Surrogate-model predictions

We ran ML-estimated HSE06 on Ca on Zr's site next to Te on O's site in monoclinic ZrO2 [P21/c] (remark: shallow levels aren't counted) and found that its (+6/+4) level's depth below the conduction band minimum is 4.87 eV.
When interstitial Be next to interstitial Li in wurtzite GaN [P63mc] is calculated with estimated HSE06 (remark: shallow levels aren't counted), the (+3/+1) level's depth below the conduction band minimum is 0.32 eV.
When the Zn_Ga–K_i complex in InGaZnO4 [P2/m, monoclinic] (an ordered alloy) is calculated with estimated HSE06 (remark: shallow levels aren't counted), the (+1/0) level's depth below the conduction band minimum is 2.78 eV.
We ran ML-estimated HSE06 on the W_Al–Co_i complex in corundum (Al2O3) (remark: shallow levels aren't counted) and found that its (+2/+1) level's depth below the conduction band minimum is 3.55 eV.